Surrogate-model predictions

Calculations on hexagonal ZnO(10-10) covered by cubic BaSnO3(100) with surrogate r2SCAN+rVV10 yield a work of separation of 1.49 J/m².
Calculations on rhombohedral CaCN2(11-20) covered by orthorhombic FeP2(001) with surrogate r2SCAN+rVV10 yield a work of separation of 0.96 J/m².